Predictions of a model fitted to DFT for known or invented materials (not calculations)

Crystal & Symmetry & Method & Formation energy [eV per atom] \\
\hline
orthorhombic As$_{2}$CaNSr$_{3}$ & Immm, no. 71 & ML-r²SCAN+rVV10 & -1.18 \\
Hf7CrGe2B4O5 & Pccm & ML-r2SCAN & -1.91 \\
tetragonal Ag$_{2}$Cs$_{3}$CuHf$_{3}$S$_{9}$ & I4/mmm, no. 139 & ML-r2SCAN & -1.39 \\
orthorhombic BiSb$_{2}$Sc$_{8}$Zr$_{3}$ & Imm2, no. 44 & ML-r2SCAN & -0.47 \\
rhombohedral Ag$_{2}$GaIn & R$\bar{3}$m, no. 166 & ML-r2SCAN & 0.04 \\
Ti2Nb2Mo4C3N & P4mm & ML-r2SCAN & -0.68 \\
orthorhombic Ca$_{3}$Pt$_{2}$Si$_{2}$ & Pbcm, no. 57 & ML-r2SCAN & -0.97 \\
monoclinic SnTe$_{4}$Tm$_{2}$ & C2/m, no. 12 & ML-r²SCAN+rVV10 & -1.19 \\
Li2AgTeS & P4/mmm & ML-r2SCAN & -0.76 \\
orthorhombic Er$_{3}$F$_{5}$O$_{2}$ & Pnma, no. 62 & ML-r2SCAN & -3.92 \\
hexagonal GeMg$_{5}$Y$_{6}$ & P6$_{3}$/mmc, no. 194 & ML-r2SCAN & -0.22 \\
tetragonal Nb$_{3}$Ru$_{4}$Ti & P4/mmm, no. 123 & ML-r2SCAN & -0.39 \\
Ac2AuAs2O & C2/m & ML-r2SCAN & -1.92 \\
Nb2Si2O8(SO4) & Cc & ML-HSE06 & -2.47 \\
orthorhombic Au$_{2}$SnTe & Cmm2, no. 35 & ML-r2SCAN & -0.08 \\
Sc3AgZn8 & R3m & ML-r2SCAN & -0.31 \\
orthorhombic Ge$_{5}$Nb$_{4}$Ti$_{2}$ & Ibam, no. 72 & ML-r2SCAN & -0.60 \\
tetragonal Cu$_{2}$Ga$_{3}$Hf$_{8}$Ru$_{3}$ & I4/mmm, no. 139 & ML-r2SCAN & -0.51 \\
rhombohedral AsSrZr$_{3}$ & R$\bar{3}$, no. 148 & ML-r2SCAN & -0.45 \\
Na2Ga8Te3S10 & C2 & ML-r²SCAN+rVV10 & -0.82 \\
HgIn4P4S & Cm & ML-r²SCAN+rVV10 & -0.35 \\
orthorhombic AuBa$_{2}$CaIn$_{2}$Pd$_{4}$ & Pmm2, no. 25 & ML-r2SCAN & -0.70 \\
Cs3YSb2 & Ibam & ML-r²SCAN+rVV10 & -0.84 \\
tetragonal CoLa$_{2}$N$_{6}$RhW$_{2}$ & P4/nmm, no. 129 & ML-r2SCAN & -0.87 \\
tetragonal In$_{15}$MgSi$_{4}$ & P4/mmm, no. 123 & ML-r2SCAN & 0.15 \\
orthorhombic Al$_{3}$IrRb$_{4}$S$_{9}$Se$_{2}$ & Pmma, no. 51 & ML-r²SCAN+rVV10 & -1.13 \\
monoclinic CrDyO$_{6}$Sr$_{2}$ & P2$_{1}$/c, no. 14 & ML-HSE06 & -2.76 \\
orthorhombic Au$_{2}$CeIn$_{4}$ & Pnma, no. 62 & ML-r2SCAN & -0.51 \\
tetragonal Ba$_{7}$O$_{24}$Ti$_{8}$Zn & I$\bar{4}$m2, no. 119 & ML-HSE06 & -3.14 \\
trigonal CuO$_{8}$SiV$_{2}$ & P$\bar{3}$m1, no. 164 & ML-r²SCAN+U & -2.19 \\
triclinic C$_{9}$H$_{13}$N$_{3}$O & P$\bar{1}$, no. 2 & ML-r²SCAN+rVV10 & -0.15 \\
orthorhombic CaGa$_{3}$Zn$_{2}$ & Immm, no. 71 & ML-r2SCAN & -0.30 \\